# Surrogate-model predictions (not first-principles results)

According to ML-r2SCAN, rhombohedral Au1 Ba2 Ge4 La6 [R-3m, No. 166] has a Young's modulus of elasticity of 43.6 GPa.
At the ML-r2SCAN level, orthorhombic La1 Pd4 Sc1 Si3 Zr1 [Cmme, No. 67] shows a hydrostatic bulk modulus of 136 GPa.
At the ML-r2SCAN+U and HSE06 level, tetragonal Cr1 O6 P1 Sb1 [P42nm, No. 102] shows a largest squared electromechanical coupling factor for thickness-shear vibration of 0.3 %.
At the ML-r2SCAN level, tetragonal C1 N1 Sc1 Ta1 [P4/nmm, No. 129] shows an imaginary part of the dielectric constant due to interband transitions at 0.75 eV of 10.5.